- orthorhombic HfCaY2As4 in #63: ML-r2SCAN spectral extent of optical hyperbolicity 0.000 eV